Machine-learning estimates, not calculations

## monoclinic HfTe3(001) with a cubic Sc3InN(100) overlayer
surrogate r2SCAN+rVV10 results
work of interfacial separation: 1.8 J/m2

## cubic BaS(100) with a cubic BeS(110) overlayer
surrogate r2SCAN+rVV10 results
work of interfacial separation: 0.4 J/m2

## tetragonal VNi3(001) with a cubic Co(100) overlayer
surrogate r2SCAN+rVV10 results
work of interfacial separation: 6.4 J/m2

## Fm-3m ThSe(100) on Fd-3m HfW2(100)
surrogate r2SCAN+rVV10 results
work of interfacial separation: 2.6 J/m2

## I4/mmm K2UO4(001) on P42/mnm TiO2(100)
surrogate r2SCAN+rVV10 results
work of interfacial separation: 0.4 J/m2

## hexagonal Mg(10-11) with a tetragonal WSi2(101) overlayer
surrogate r2SCAN+rVV10 results
work of interfacial separation: 2.2 J/m2

## I4/mcm Fe2B(001) on P213 PdGa(100)
surrogate r2SCAN+rVV10 results
work of interfacial separation: 3.2 J/m2

## cubic ZrIr3(100) with a hexagonal RhTe(10-10) overlayer
surrogate r2SCAN+rVV10 results
work of interfacial separation: 3.1 J/m2

## orthorhombic CaTi2O4(001) with a cubic NiAl(110) overlayer
surrogate r2SCAN+rVV10 results
work of interfacial separation: 1.8 J/m2

## orthorhombic ZnO2H2(001) with a rhombohedral Al2O3(01-12) overlayer
surrogate r2SCAN+rVV10 results
work of interfacial separation: 2.2 J/m2

## InSe(0001) (P-6m2) with a hexagonal TaB2(0001) overlayer
surrogate r2SCAN+rVV10 results
remark: this method failed a lab check: work of separation
work of interfacial separation: 1.8 J/m2

## rhombohedral SbI3(0001) with a cubic Pt(111) overlayer
surrogate r2SCAN+rVV10 results
remark: this method failed a lab check: work of separation
work of interfacial separation: 0.8 J/m2

## cubic TmMg(100) with a tetragonal Mo2B(001) overlayer
surrogate r2SCAN+rVV10 results
work of interfacial separation: 4.3 J/m2

## F-43m AlSb(110) on F-43m BN(110)
surrogate r2SCAN+rVV10 results
work of interfacial separation: 0.5 J/m2

## tetragonal MnIr(110) with a cubic PtIn2(111) overlayer
surrogate r2SCAN+rVV10 results
work of interfacial separation: 2.7 J/m2

## Fm-3m Cu(110) on P63/mmc PdTe(0001)
surrogate r2SCAN+rVV10 results
work of interfacial separation: 2.8 J/m2

## Ce(111) coating on TiSi2(001) (C54 structure)
surrogate r2SCAN+rVV10 results
remark: this method has passed no lab check, and failed one on pairs that react
work of separation (WoS): 2.7 J/m2

## rhombohedral LaAlO3(10-14) with a cubic NdMg2(111) overlayer
surrogate r2SCAN+rVV10 results
remark: this method failed a lab check: work of separation
work of interfacial separation: 1.7 J/m2

## R3m GeTe(11-20) on R-3m B6As(10-11)
surrogate r2SCAN+rVV10 results
work of interfacial separation: 2 J/m2

## cubic LiCl(100) with a cubic VTc(111) overlayer
surrogate r2SCAN+rVV10 results
remark: this method failed a lab check: work of separation
work of interfacial separation: 0.8 J/m2

## Sr(001) coating on Nb2C(01−12) (anti-CdI2 type)
surrogate r2SCAN+rVV10 results
remark: this method has passed no lab check, and failed one on pairs that react
work of separation (WoS): 1.5 J/m2

## trigonal MgCl2(0001) with a hexagonal Tl(10-11) overlayer
surrogate r2SCAN+rVV10 results
remark: this method failed a lab check: work of separation
work of interfacial separation: 0.2 J/m2

## cubic CsPbBr3(100) with a cubic Ag(111) overlayer
surrogate r2SCAN+rVV10 results
remark: this method failed a lab check: work of separation
work of interfacial separation: 0.6 J/m2

## cubic Ag(111) with a tetragonal Nb4O5(201) overlayer
surrogate r2SCAN+rVV10 results
work of interfacial separation: 1.3 J/m2

## tetragonal AgTcO4(112) with a rhombohedral ZnTiO3(10-14) overlayer
surrogate r2SCAN+rVV10 results
work of interfacial separation: 0.8 J/m2

## cubic InP(110) with a cubic BaMoO3(100) overlayer
surrogate r2SCAN+rVV10 results
remark: this method failed a lab check: work of separation
work of interfacial separation: 1.1 J/m2

## cubic MgSc2S4(100) with a tetragonal Sr4As2O(001) overlayer
surrogate r2SCAN+rVV10 results
work of interfacial separation: 0.7 J/m2

## tetragonal YSi2(001) with a cubic Co2FeGa(111) overlayer
surrogate r2SCAN+rVV10 results
work of interfacial separation: 4.7 J/m2

## Pmmn RuB2(100) on Pbca ZnSb(001)
surrogate r2SCAN+rVV10 results
remark: this method failed a lab check: work of separation
work of interfacial separation: 1.6 J/m2

## P42/mnm CrO2(101) on I41/amd TaBO4(110)
surrogate r2SCAN+rVV10 results
remark: this method failed a lab check: work of separation
work of interfacial separation: 1.7 J/m2

## tetragonal AgYTe2(001) with a cubic Ta(110) overlayer
surrogate r2SCAN+rVV10 results
remark: this method failed a lab check: work of separation
work of interfacial separation: 1.9 J/m2

## Sn(100) on LaAlO3(10−14) (rhombohedral perovskite structure)
surrogate r2SCAN+rVV10 results
remark: this method failed a lab check: a work of adhesion's change between two substrates
work of separation (WoS): 0.7 J/m2